Q: What does ML-r2SCAN with HSE06 band edges give for the BAs (110)/YGa6 interface (remark: this method failed a lab check)?
A: The electron barrier is 1.54 eV.

Q: What does ML-r2SCAN with HSE06 band edges give for the CdTe (110)/TiGe2 interface (remark: this method failed a lab check)?
A: The electron barrier is 0.16 eV.